Machine-learning estimates, not calculations

α-Al2O3, Fe on the Al sublattice immediately neighbouring Zn at a site normally held by Al by surrogate HSE06 (remark: shallow levels aren't counted) → -2/-3 thermodynamic level below the CBM 0.18 eV
HfO2 (Pca21), Mg_Hf-Li_i complex by ML-HSE06 → binding energy of the complex formed via Mg_Hf(-2) + Li_i(+1) → Mg_Hf–Li_i(-1) 1.04 eV
CdTe (F-43m), vacancy-mediated La diffusion, zinc-blende, on Cd's site, paired with a vacancy of Cd, charge -1 by estimated r2SCAN → migration barrier 1.43 eV
3C-SiC, 0 state of interstitially diffusing Be by ML-predicted r2SCAN → long-range migration barrier 2.11 eV
HfZrO4 (Pc), vacancy left by a missing Hf atom as a nearest neighbour of a single Zr vacancy, an ordered alloy by ML-estimated HSE06 (remark: shallow levels aren't counted) → ε(0/-1) − E_V 1.46 eV
wurtzite GaN, Cl interstitial paired with interstitial Na by ML-estimated HSE06 → energy lowering upon pairing, Cl_i(+1) + Na_i(+1) → Cl_i–Na_i(+2) -0.09 eV
monoclinic ZrO2 (P21/c), substitutional Mo on the Zr sublattice next to substitutional Ta on the Zr sublattice by surrogate HSE06 → neutral binding energy 0.34 eV
CoSi2 (Fm-3m), Si-site In with an adjacent Si vacancy, fluorite-type by ML-r2SCAN → migration barrier 2.22 eV
cubic In2O3, one Mn atom in an interstitial position with the Cd-on-In substitution as its nearest neighbour by ML-predicted HSE06 (remark: shallow levels aren't counted) → location of ε(+3/+2) above the valence band edge 0.76 eV
litharge-type SnO, complex of As at a site normally held by O and the P_Sn substitutional defect at nearest-neighbour separation by ML-estimated HSE06 → pair binding energy at total charge +1 0.99 eV
α-quartz SiO2, nearest-neighbor pair of sulfur in place of one oxygen atom and copper at a silicon site by ML-estimated HSE06 (remark: shallow levels aren't counted) → charge transition level (+2/+1) below the conduction band minimum 6.21 eV
rutile SnO2, phosphorus in place of one oxygen atom beside gallium on the tin site by ML-HSE06 (remark: shallow levels aren't counted) → transition level above valence band (+5/+4) 0.31 eV
In0.5Ga0.5As, with In and Ga in alternate (001) planes (the real alloy is mostly random), Cd_In-Sb_Ga pair by estimated HSE06 → complex binding energy for total charge +1 0.5 eV
wurtzite AlN (P63mc), Hf on the Al sublattice immediately neighbouring Ba substituting for Al by surrogate HSE06 → binding energy of the complex formed via Ba_Al(0) + Hf_Al(+1) → Ba_Al–Hf_Al(+1) 0.34 eV
beta-Ga2O3 (C2/m), B on Ga's site next to Cu on Ga's site by ML-HSE06 (remark: shallow levels aren't counted) → ε(0/-1) measured down from the conduction band edge 2.4 eV
anatase TiO2, Mn-on-Ti substitution paired with a single Ti vacancy at nearest-neighbour distance by surrogate HSE06 → stabilization energy of the pair in Mn_Ti(+1) + v_Ti(0) → Mn_Ti–v_Ti(+1) 0.5 eV
zinc-blende InP, substitutional As on the P site with a single In vacancy as its nearest neighbour by surrogate HSE06 (remark: shallow levels aren't counted) → transition level for -1/-2 relative to the VBM 0.83 eV
h-BN, B in place of one N atom paired with a Li interstitial by ML-HSE06 → fixed-charge binding energy (q = 0) 1.84 eV
bulk 2H-WSe2, nearest-neighbor pair of Hf in place of one W atom and Ca replacing a W atom by ML-HSE06 (remark: shallow levels aren't counted) → E(-2/-3) − E_VBM 1.23 eV
HfSiO4 (I41/amd), Sc on Si's site next to Ta on Hf's site by estimated HSE06 (remark: shallow levels aren't counted) → transition level for +2/+1 relative to the VBM 0.09 eV
zinc-blende ZnTe, nearest-neighbour pair of O at a site normally held by Te and one As atom in place of a host Te atom by surrogate HSE06 → complex binding energy, As_Te(+1) + O_Te(0) → As_Te–O_Te(+1) 0.3 eV
beta-Si3N4 (P63/m), nearest-neighbor pair of a hydrogen atom at an interstitial site and calcium at a silicon site by ML-HSE06 (remark: shallow levels aren't counted) → position of the +1/0 level above the VBM 0.65 eV
alpha-quartz GeO2, complex of Sc in place of one Ge atom and a vacancy on the Ge site by ML-predicted HSE06 → fixed-charge binding energy (q = -1) 1.62 eV
rock-salt MgO, complex of an As_O substitution and a Sb atom occupying a Mg site by estimated HSE06 → binding energy (positive if they attract) (As_O(0) + Sb_Mg(+3) → As_O–Sb_Mg(+3)) 1 eV